Estimates from a network trained on simulations for known or invented materials (not first-principles results):

Compound	Space group	Functional	Estimated band gap [eV]
AuScTe2	P-421m	ML-DFT-HSE06	0.65
TiNiRaO4	#62	an ML model of an optimally tuned hybrid with spin-orbit coupling	4.42
NbHf2RbSe7	#150	ML-DFT-HSE06	1.01
Mg3(PO4)2·8H2O	#12	ML-DFT-HSE06	7.05
BiSr4NTe	#129	ML-DFT-HSE06	1.13
La4SiSe7S2	#162	ML-DFT-HSE06	2.20
Ti4CO	Imma	ML-DFT-HSE06	0.00
Tl3MnY2S6	C2/m	ML-DFT-HSE06	0.00